Estimates, from a fitted model

Columns: ML-estimated melting point [K]; ML-estimated total thermal conductivity [W/(m K)]; ML-estimated formation energy [eV/atom]; ML-estimated characteristic Debye temperature [K]; ML-estimated volume per atom [Å³/atom]
Gd0.97Y0.03 | 1503 6.9 -0.08 179 33.1
LiSn3CNO7 | 1343 2.31 -1.65 395 11.81
CsAlI4 | 642 0.439 -1.22 95.2 46.5
Yb3C4 | 1887 7.3 -0.37 305 14.14
In3Ga6AsSb8 | 881 4.32 -0.20 246 29.5
SrCdSiSe4 | 1259 0.78 -1.14 212 26.9
GdSe0.0403S0.9667O0.015 | 2526 14.2 -2.32 267 21.7
InCl3 | 681 1.69 -1.40 166 26.5
YLu | 1712 13.5 -0.10 198 31.0
K2CeBr5 | 893 0.72 -2.16 159 34.3
Sr0.2Ba0.8F2 | 1520 3.14 -4.19 296 18.88
K3LaI6 | 825 0.58 -1.69 116 45.7
Rb3FeCl5 | 784 0.92 -1.91 180 30.1
RbMnCl3 | 893 1.17 -1.93 216 26.5
PtNi5 (space group P6/mmm) | 1699 101 -0.07 389 11.71
BaSi4O9 | 1660 2.82 -3.21 605 12.45